* Ca3Tl3TaSi2O14 (space group C2/m): ML-r2SCAN meta-GGA centre of the most intense infrared absorption band 738 1/cm
* CaHoV2O6 (calcium holmium vanadium oxide) (space group Pc): ML-r2SCAN meta-GGA centre of the most intense infrared absorption band 391 1/cm
* AgGeSeO6 (space group C2/c): ML-r2SCAN and HSE06 centre of the most intense infrared absorption band 549 1/cm
* Mg5MnCl12 (space group Pba2): ML-r2SCAN+U+rVV10 and HSE06 centre of the most intense infrared absorption band 265 1/cm